Estimates for ideal, clean interfaces

ML-estimated r²SCAN+rVV10 run on orthorhombic zirconium digermanide (010)/tetragonal lanthanum copper oxysulfide (101) (remark: this method failed a lab check: work of separation) finished: work of separation = 1.76 J m-2
ML-estimated r²SCAN+rVV10 run on tetragonal bismuth oxychloride (001)/monoclinic Bi2In4S9(100) finished: work of separation = 0.2 J m-2
ML-estimated r²SCAN+rVV10 run on rhombohedral RbDyO2(10-14)/silica(110) (I-42d) finished: work of separation = 2.11 J m-2
ML-estimated r²SCAN+rVV10 run on tetragonal FeNi(001)/rhombohedral alumina(01-12) (remark: this method failed a lab check: work of separation) finished: work of separation = 1.68 J m-2
ML-estimated r²SCAN+rVV10 run on cubic cobalt monosilicide (100)/tetragonal potassium tetrafluoroaluminate (001) (remark: this method failed a lab check: work of separation) finished: work of separation = 0.19 J m-2
ML-estimated r²SCAN+rVV10 run on α-Tl(10-11)/monoclinic Ni5Ge3(110) finished: work of separation = 1.68 J m-2
ML-estimated r²SCAN+rVV10 run on Pm-3m YPd3(100) on Fm-3m Co2MnSi(110) finished: work of separation = 3.6 J m-2
ML-estimated r²SCAN+rVV10 run on Fm-3m Cu(110) on R-3m RbLaSe2(0001) (remark: this method failed a lab check: work of separation) finished: work of separation = 0.33 J m-2
ML-estimated r²SCAN+rVV10 run on P6/mmm TiB2(10-12) on P4/mmm CoPt(001) finished: work of separation = 4.59 J m-2
ML-estimated r²SCAN+rVV10 run on cobalt aluminide (110) on top of gallium oxide (0001) (corundum structure) (remark: this method failed a lab check: a work of adhesion's change between two substrates) finished: work of separation = 1.34 J m-2
ML-estimated r²SCAN+rVV10 run on Au(111) on V-ended V3Si(111) (A15 structure) (remark: this method has passed no lab check, and failed one on pairs that react) finished: work of separation = 3.42 J m-2
ML-estimated r²SCAN+rVV10 run on cubic scandium arsenide (100)/NiAs-type rhodium monotelluride (10-11) finished: work of separation = 1.57 J m-2
ML-estimated r²SCAN+rVV10 run on orthorhombic Ti6Ge5(010)/α-Ti3SiC2(0001) finished: work of separation = 3.97 J m-2
ML-estimated r²SCAN+rVV10 run on trigonal GST(0001)/hexagonal tungsten diselenide (0001) finished: work of separation = 0.27 J m-2
ML-estimated r²SCAN+rVV10 run on P42/mnm IrO2(100) on Fm-3m TaC(100) finished: work of separation = 3 J m-2
ML-estimated r²SCAN+rVV10 run on orthorhombic Pd3Te2(110)/rhombohedral strontium uranate (01-12) (remark: this method failed a lab check: work of separation) finished: work of separation = 0.63 J m-2
ML-estimated r²SCAN+rVV10 run on columbite-type magnesium niobate (100)/hexagonal InGaO3(0001) finished: work of separation = 1.25 J m-2
ML-estimated r²SCAN+rVV10 run on lithium(110) on top of silicon carbide (11−20) (4H structure) (remark: this method failed its lab check) finished: work of separation = 2.43 J m-2
ML-estimated r²SCAN+rVV10 run on Zr(0001) on Al-ended Ti2AlN(0001) (211 MAX structure) (remark: this method has passed no lab check, and failed one on pairs that react) finished: work of separation = 3.41 J m-2
ML-estimated r²SCAN+rVV10 run on R-3m B(10-11) on Pbcn AlTaO4(010) finished: work of separation = 2.25 J m-2
ML-estimated r²SCAN+rVV10 run on hexagonal carbon(0001)/orthorhombic molybdenum digermanide (101) finished: work of separation = 0.61 J m-2
ML-estimated r²SCAN+rVV10 run on orthorhombic perovskite barium titanate (010)/cubic potassium hexafluorosilicate (111) finished: work of separation = 0.31 J m-2
ML-estimated r²SCAN+rVV10 run on cubic nickel monoaluminide (110)/tetragonal BaNb7O9(001) finished: work of separation = 1.4 J m-2
ML-estimated r²SCAN+rVV10 run on Zr(0001) on Ti-ended Ti2GaC(0001) (211 MAX structure) (remark: this method has passed no lab check, and failed one on pairs that react) finished: work of separation = 4.07 J m-2